Estimates, from a fitted model

For each compound: ML-estimated band-gap energy [eV]; ML-estimated Young modulus [GPa]; ML-estimated Debye temperature [K]
Mg0.02Cd2.98As2 = 0.25 50.1 180
Na7Bi3Te8 = 0.84 27.5 150
CCdO5Te = 4.32 58 280
K2PdSe8 = 1.50 22.9 160
Rb2S3Zr = 2.44 34.3 200
monoclinic Ge2MgP2S10 (P2_1/c) = 3.01 32.0 250
AgSe2Y = 1.86 62 210
orthorhombic Ca3Si0.4Ge0.6O (Imma) = 0.80 102 430
EuYSi3.4Hf0.6N7 = 2.95 253 570
Co0.03Fe1.97O3 = 2.14 216 580
Dy1.15Ti0.85N0.66O2.28 = 2.32 255 470
trigonal Cs3Bi0.2Sb1.8Br9 (P-3m1) = 2.48 18.2 130
orthorhombic B4Ca3La2O12 (Pna2_1) = 6.56 123 500
Al0.9In0.1P = 2.46 115 480
BeSe4Y2 = 2.18 68 250
CuNb3(GdO3)4 = 1.41 178 430
GeAsPd = 0.73 129 300
Ca6O26TeV6Zn3 = 2.93 95 420
NbS2F = 1.42 61 270
O5RbTaTi = 3.40 150 410
BiNaSe6Ti2 = 0.64 45.7 200
O8RbTe3Y = 3.51 52 240
K2Cd0.05Zn0.95Sn2Se6 = 1.94 27.6 170
BaSe0.6S0.4 = 3.43 61 220
In0.75Rh0.25Br = 1.96 28.1 150
K2Mg3S4 = 4.33 47.4 330
KBr0.98Cl0.02 = 7.22 19.1 170
CsSn0.17Pb0.83I3 = 1.55 18.1 110
Os0.9Ru0.1P4 = 0.46 286 540
Ca2O11Pd3S5 = 2.16 48.1 290
Cs3Bi0.43Sb1.57Br9 = 2.43 18.3 130
Cu6S8SbW = 1.50 58 250